Machine-learning estimates for real and hypothetical materials.

amorphous Hf37B33Li30 oxide by ML-r²SCAN with HSE06's shift (remark: a learned potential made the glass; this method failed a lab check) → predicted Tauc bandgap Eg 5.95 eV
GdMo2O6N [Pa-3] by ML-r²SCAN, with HSE06's ε∞ → total (electronic + ionic) dielectric constant 7.6
K8Li5Na12O30Os5 [C2/m] by ML-HSE → optical dielectric constant 3.59
BaCd2Pd [Cmcm] by ML-r²SCAN → bulk resistivity at room temperature 32.7 μΩ·cm